Output of a DFT surrogate for known or invented materials (not first-principles results).

We ran ML-r2SCAN on a learned potential's paths on W migration by the vacancy mechanism in W in Im-3m (path: the easiest) and found that its diffusion barrier is 2.1 eV.
We ran ML-r2SCAN on a learned potential's paths on interstitial zinc (Zn_i) diffusion in tetragonal ZnHfN2 in I-42d (ion charge: 2, path: the easiest) and found that its diffusion barrier is 0.5 eV.
When V_Si migration in triclinic Ga2SiS5 in P-1 (ion charge: 2, path: the easiest) is calculated with ML-HSE06 on a learned potential's paths, the diffusion barrier is 1.3 eV.
We ran ML-r2SCAN on a learned potential's paths on interstitial strontium (Sr_i) diffusion in cubic Sr6Sc2Sb in Fm-3m (path: the easiest) and found that its diffusion barrier is 0.2 eV.
We ran ML-HSE06 on a learned potential's paths on interstitial copper (Cu_i) diffusion in orthorhombic YSc15Cu7O31 in Pna2_1 (ion charge: 2, path: the easiest) and found that its diffusion barrier is 0.8 eV.
We ran ML-r2SCAN on a learned potential's paths on V_O migration in cubic LaAlO3 in Pm-3m (ion charge: -2, path: the easiest) and found that its diffusion barrier is 0.6 eV.
When interstitial nickel (Ni_i) diffusion in triclinic Ni8GeSi7 in P-1 (path: the easiest) is calculated with ML-r2SCAN on a learned potential's paths, the diffusion barrier is 1.1 eV.
We ran ML-r2SCAN on a learned potential's paths on Ru migration by the interstitial mechanism in V5CrRu6 in Cmmm (path: the easiest) and found that its diffusion barrier is 0.4 eV.